Estimates, from a fitted model

# ML-estimated bandgap [electronvolts]; ML-estimated Debye characteristic temperature [kelvin]; ML-estimated heat conductivity [W/mK]
LiZn0.95Be0.05P: 2.15 494 6.2
RbSmTe2O6: 3.52 241 1.1
MgSn3Br8: 3.25 140 0.52
Hg3Cs2O4: 2.69 133 1.0
BiBa3Ge2S6: 2.05 207 0.64
Na2Ga2Sn0.8Ge0.2S6: 2.87 232 1.3
CdAlLi5S5: 3.88 372 1.9
Ni0.7Cu0.3I2: 1.47 134 1.3
MnBa2Si2S6O: 3.58 267 1.2
Hg3TiK2Br3Cl9: 3.00 131 0.36
SrSc1.92Nd0.08CoO5: 2.48 499 2.5
AgInS0.31Se1.69: 1.35 174 0.52
PdMg2LaF7: 3.79 379 1.9
KSnAs0.99P0.01: 0.66 218 1.7
FeSe0.83S0.17: 0.77 216 3.1
AgBiS1.24Se0.76: 0.68 184 0.36
K4EuSb2S8 [Ibam, #72]: 1.65 195 0.9
TlCoSe2: 0.51 179 1.2
Bi3IO4 [C2/c, #15]: 2.47 178 1.2
Sr3Sn1.8Bi1.2Se8: 1.24 200 0.48
HgRuS2I: 1.59 160 1.2
Tl1.25Ag0.75Se [P-3m1, #164]: 0.61 121 0.35
NBr2.85S0.15: 2.36 121 1.0
Al0.77In0.23As0.5Sb0.5: 1.50 296 6.2
Ba2SmGaO5: 4.75 355 1.8
K2Si0.85Ge0.15Te3: 1.46 143 0.73
Zn0.73Mn0.27S: 3.44 312 5.2
MgAl2Se4: 3.46 265 2.5
Ge0.95C0.05: 0.59 366 10
CuLiS4SnZn: 1.82 318 3.0
InLi5S4 [P21/m, #11]: 3.59 371 3.5
WSe0.3S1.7: 1.99 256 52